crystalline MgNb gate on a-ZrO₂, with 7 interfacial O atoms per nm² / ML-DFT (r2SCAN) (remark: a learned potential made the glass) / work of adhesion Wad for rigid separation: 3.20 J m-2
MoW gate on a-Al₂O₃, with 4.5 interfacial O atoms per nm² / ML-DFT (r2SCAN) (remark: a learned potential made the glass) / work of adhesion Wad for rigid separation: 2.13 J m-2
crystalline Ta3TiN4 on amorphous HfO2 / ML-DFT (r2SCAN) (remark: a learned potential made the glass) / work of adhesion Wad for rigid separation: 1.28 J m-2
Ti₃Si gate on a-Al₂O₃ / ML-DFT (r2SCAN) (remark: a learned potential made the glass) / work of adhesion Wad for rigid separation: 2.84 J m-2
crystalline Ta₃NbN₄ gate on a-HfO₂ / ML-DFT (r2SCAN) (remark: a learned potential made the glass) / work of adhesion Wad for rigid separation: 1.40 J m-2
largely disordered Au₃Cr gate on a-Al₂O₃, with 4.5 interfacial O atoms per nm² / ML-DFT (r2SCAN) (remark: a learned potential made the glass) / work of adhesion Wad for rigid separation: 2.26 J m-2
Pd3Sn on amorphous ZrO2 / ML-DFT (r2SCAN) (remark: a learned potential made the glass) / work of adhesion Wad for rigid separation: 0.76 J m-2
PbZr gate on a-HfO₂ / ML-DFT (r2SCAN) (remark: a learned potential made the glass) / work of adhesion Wad for rigid separation: 1.36 J m-2
CoIn gate on a-HfSiO₄, with 4.5 interfacial O atoms per nm² / ML-DFT (r2SCAN) (remark: a learned potential made the glass) / work of adhesion Wad for rigid separation: 1.26 J m-2
CaTl gate on a-SiO₂ / ML-DFT (r2SCAN) (remark: a learned potential made the glass) / work of adhesion Wad for rigid separation: 1.92 J m-2
Bi3Co on amorphous SiO2 / ML-DFT (r2SCAN) (remark: a learned potential made the glass) / work of adhesion Wad for rigid separation: 0.04 J m-2
CoNi on amorphous HfO2 with 4.5 O/nm² between them / ML-DFT (r2SCAN) (remark: a learned potential made the glass) / work of adhesion Wad for rigid separation: 2.61 J m-2
Nb₃Mo gate on a-HfO₂, with 4.5 interfacial O atoms per nm² / ML-DFT (r2SCAN) (remark: a learned potential made the glass) / work of adhesion Wad for rigid separation: 3.29 J m-2
crystalline Pt₃TaRe₄ gate on a-Al₂O₃ / ML-DFT (r2SCAN) (remark: a learned potential made the glass) / work of adhesion Wad for rigid separation: 2.32 J m-2
Re₃Lu gate on a-ZrO₂, with 4.5 interfacial O atoms per nm² / ML-DFT (r2SCAN) (remark: a learned potential made the glass) / work of adhesion Wad for rigid separation: 4.03 J m-2
largely disordered RuTl gate on a-ZrO₂, with 4.5 interfacial O atoms per nm² / ML-DFT (r2SCAN) (remark: a learned potential made the glass) / work of adhesion Wad for rigid separation: 1.88 J m-2
largely disordered CaMo gate on a-SiO₂ / ML-DFT (r2SCAN) (remark: a learned potential made the glass) / work of adhesion Wad for rigid separation: 3.23 J m-2
crystalline Ta₃ZrC₄ gate on a-HfO₂ / ML-DFT (r2SCAN) (remark: a learned potential made the glass) / work of adhesion Wad for rigid separation: 1.91 J m-2
Os₃Cd gate on a-ZrO₂ / ML-DFT (r2SCAN) (remark: a learned potential made the glass) / work of adhesion Wad for rigid separation: 1.00 J m-2
IrSi gate on a-HfSiO₄, with 4.5 interfacial O atoms per nm² / ML-DFT (r2SCAN) (remark: a learned potential made the glass) / work of adhesion Wad for rigid separation: 1.95 J m-2
Pb3Ir on amorphous HfO2 / ML-DFT (r2SCAN) (remark: a learned potential made the glass) / work of adhesion Wad for rigid separation: 0.23 J m-2
Cu₃Au gate on a-ZrO₂ / ML-DFT (r2SCAN) (remark: a learned potential made the glass) / work of adhesion Wad for rigid separation: 1.02 J m-2
BaSi₃ gate on a-HfO₂, with 7 interfacial O atoms per nm² / ML-DFT (r2SCAN) (remark: a learned potential made the glass) / work of adhesion Wad for rigid separation: 2.78 J m-2
crystalline V gate on a-SiO₂ / ML-DFT (r2SCAN) (remark: a learned potential made the glass) / work of adhesion Wad for rigid separation: 2.91 J m-2
TaMn gate on a-HfO₂ / ML-DFT (r2SCAN) (remark: a learned potential made the glass) / work of adhesion Wad for rigid separation: 3.23 J m-2
crystalline AlAu gate on a-HfSiO₄ / ML-DFT (r2SCAN) (remark: a learned potential made the glass) / work of adhesion Wad for rigid separation: 1.21 J m-2
IrPt gate on a-HfO₂, with 4.5 interfacial O atoms per nm² / ML-DFT (r2SCAN) (remark: a learned potential made the glass) / work of adhesion Wad for rigid separation: 2.07 J m-2
Ca₃Sc gate on a-Al₂O₃ / ML-DFT (r2SCAN) (remark: a learned potential made the glass) / work of adhesion Wad for rigid separation: 3.17 J m-2
TiSi on amorphous SiO2 / ML-DFT (r2SCAN) (remark: a learned potential made the glass) / work of adhesion Wad for rigid separation: 1.20 J m-2
crystalline MoScN2 on amorphous Al2O3 / ML-DFT (r2SCAN) (remark: a learned potential made the glass) / work of adhesion Wad for rigid separation: 1.46 J m-2
crystalline TaWN2 on amorphous Al2O3 / ML-DFT (r2SCAN) (remark: a learned potential made the glass) / work of adhesion Wad for rigid separation: 1.18 J m-2
crystalline NbW gate on a-HfO₂ / ML-DFT (r2SCAN) (remark: a learned potential made the glass) / work of adhesion Wad for rigid separation: 3.01 J m-2